# Estimates from a network trained on simulations for known or invented materials

With ML-r2SCAN+rVV10, we obtain for AgTmSe2 (silver thulium selenide) [R-3m] a highest longitudinal phonon frequency at gamma of 205 cm-1.
With ML-r2SCAN+rVV10, we obtain for CsLiO (cesium lithium oxide) [Cmcm] a highest longitudinal phonon frequency at gamma of 697 cm-1.
With ML-r2SCAN+rVV10, we obtain for Na2RbPaSe4 (sodium rubidium protactinium selenide) [P2/m] a highest longitudinal phonon frequency at gamma of 238 cm-1.
With ML-r2SCAN+rVV10, we obtain for AgAsS2 [Pnma] a highest longitudinal phonon frequency at gamma of 390 cm-1.
Calculations on Y4NSe3Cl3 [P6_3mc] with ML-r2SCAN meta-GGA yield a highest longitudinal phonon frequency at gamma of 570 cm-1.
Calculations on strontium diazide [P2_1/m] with ML-r2SCAN meta-GGA yield a highest longitudinal phonon frequency at gamma of 2309 cm-1.
With ML-r2SCAN+rVV10, we obtain for CsErS2 [R-3m] a highest longitudinal phonon frequency at gamma of 296 cm-1.
With ML-r2SCAN meta-GGA, we obtain for CuPd2(BiO4)2 [P-1] a highest longitudinal phonon frequency at gamma of 657 cm-1.
Calculations on Sr5CuNb36O96 (strontium copper niobium oxide) [P1] with ML-r2SCAN meta-GGA yield a highest longitudinal phonon frequency at gamma of 955 cm-1.
Calculations on Ba2GdF7 (barium gadolinium fluoride) [P2_1/c] with ML-r2SCAN+rVV10 yield a highest longitudinal phonon frequency at gamma of 436 cm-1.
With ML-r2SCAN+U, we obtain for K2Na4FeCoF12 [R-3m] a highest longitudinal phonon frequency at gamma of 580 cm-1.
Calculations on AgFeTi3O8 (silver iron titanium oxide) [P-1] with ML-r2SCAN meta-GGA yield a highest longitudinal phonon frequency at gamma of 865 cm-1.
With ML-r2SCAN meta-GGA, we obtain for SrCoCu2F8 [I-4] a highest longitudinal phonon frequency at gamma of 550 cm-1.
Calculations on Zr2Br3Cl3 [P3121] with ML-r2SCAN+rVV10 yield a highest longitudinal phonon frequency at gamma of 348 cm-1.
Calculations on AgCaF3 (silver calcium fluoride) [Pm-3m] with ML-r2SCAN meta-GGA yield a highest longitudinal phonon frequency at gamma of 495 cm-1.
With ML-r2SCAN+rVV10, we obtain for Tl3Sr2USe6 (thallium strontium uranium selenide) [C2/m] a highest longitudinal phonon frequency at gamma of 205 cm-1.
With ML-r2SCAN meta-GGA, we obtain for LiMnAs (lithium manganese arsenide) [P4/nmm] a highest longitudinal phonon frequency at gamma of 365 cm-1.
With ML-r2SCAN+rVV10, we obtain for Sr3SnTeO4 [Cmcm] a highest longitudinal phonon frequency at gamma of 660 cm-1.
Calculations on Mn3Se2S [Cmcm] with ML-r2SCAN+rVV10 yield a highest longitudinal phonon frequency at gamma of 312 cm-1.
With ML-r2SCAN meta-GGA, we obtain for BaZn4Sc2O8 (barium zinc scandium oxide) [P2/m] a highest longitudinal phonon frequency at gamma of 686 cm-1.
With ML-r2SCAN meta-GGA, we obtain for Mg2Al2SiO7 [P2_1] a highest longitudinal phonon frequency at gamma of 1091 cm-1.
With ML-r2SCAN meta-GGA, we obtain for BaGeB2Se6 [P1] a highest longitudinal phonon frequency at gamma of 616 cm-1.
With ML-r2SCAN+rVV10, we obtain for Ac2Fe6Se3S9 [P4_2/mnm] a highest longitudinal phonon frequency at gamma of 407 cm-1.
With ML-r2SCAN meta-GGA, we obtain for lithium metavanadate [C2/c] a highest longitudinal phonon frequency at gamma of 1050 cm-1.
With ML-r2SCAN meta-GGA, we obtain for SmSi6Bi3C2O22 [R3m] a highest longitudinal phonon frequency at gamma of 1518 cm-1.
With ML-r2SCAN meta-GGA, we obtain for sodium lanthanum oxide [R-3m] a highest longitudinal phonon frequency at gamma of 513 cm-1.
With ML-r2SCAN meta-GGA, we obtain for Ba7Ge4Te5 [Pm] a highest longitudinal phonon frequency at gamma of 205 cm-1.
With ML-r2SCAN meta-GGA, we obtain for Ag2FeSnS4 [I-42m] a highest longitudinal phonon frequency at gamma of 345 cm-1.
Calculations on BaAg2SnO4 (barium silver tin oxide) [I222] with ML-r2SCAN+rVV10 yield a highest longitudinal phonon frequency at gamma of 665 cm-1.
Calculations on Sr2Cr3O8 (strontium chromium oxide) [P-1] with ML-r2SCAN+U yield a highest longitudinal phonon frequency at gamma of 716 cm-1.
With ML-r2SCAN meta-GGA, we obtain for PdSiS [Pca2_1] a highest longitudinal phonon frequency at gamma of 470 cm-1.
Calculations on Na2MnF8 (sodium manganese fluoride) [Pnma] with ML-r2SCAN+rVV10 yield a highest longitudinal phonon frequency at gamma of 737 cm-1.